Values estimated by a neural network for possibly hypothetical materials.

[ML-r²SCAN+rVV10] MgCu2O3 (Cmcm): mean lattice thermal conductivity with one isotope of each element at 300 K by the Boltzmann equation in r2SCAN = 20.6 W/(m K)
[ML-DFT-r2SCAN] ScNiSi/Ge(110) Schottky contact: interface energy = 0.52 J/m²
[ML-DFT-r2SCAN] ZrRh3/BP(001) Schottky contact: interface energy = 0.81 J/m²
[ML-r²SCAN with HSE06 band edges] ZrNi2Si2/GaAs(001) Schottky contact (remark: this method failed a lab check): electron barrier = 0.69 eV